Calculated results with some random noise added

| Compound | Space group | Case | Method | Defect-pair binding energy for Sr_Hf(-2) + Ta_Hf(+1) → Sr_Hf–Ta_Hf(-1) [eV] |
|---|---|---|---|---|
| monoclinic HfO2 | P21/c | Sr_Hf substitutional defect and a single Ta atom replacing Hf side by side | approximate HSE06 | 0.83 |